crystal  space group  theory  cohesive energy [eV/atom]
La3InO3  C2/m  ML-DFT (r2SCAN)  6.04